Estimates from a network trained on simulations for materials that may not exist (not simulated directly):

* single-layer WSi2N4/platinum (100): ML-r2SCAN+rVV10 work per unit area to rigidly separate the interface 0.59 J/m²
* monoclinic Nb12O29 (No. 12): ML-r²SCAN E_form -2.87 eV atom⁻¹